formula, symmetry, theory, remark, result
crystalline Ir3Ni/amorphous alumina, -, ML-r²SCAN, a learned potential made the glass; this method failed a lab check, metal gate effective work function 5.25 eV
BaYAuSeS2, Cmcm, ML-r²SCAN, -, G 26.9 GPa
cobalt(0001) on a lanthanum gallate (120) substrate, -, ML-r²SCAN+rVV10 with HSE06 band edges, -, ΦBn 2.36 eV
monoclinic SiScO3, P21/c, ML-HSE, -, ε(0) 10.7
(10-11)-oriented rhombohedral Zr4Ta11VC14N2 surface, R32, ML-r²SCAN, -, surface energy per unit area 2.48 J/m²
(211)-oriented tetragonal BaIn2Te4 surface, P4/nbm, ML-r²SCAN+rVV10, -, surface energy per unit area 0.44 J/m²
rhombohedral Rb2Sn(IO3)6, R-3, ML-r²SCAN, without LO-TO splitting, top zone-centre optical mode 826 1/cm
pentamolybdenum trisilicide–CdZnTe2(001) interface, -, ML-r²SCAN, -, energy per unit interface area 1.63 J/m²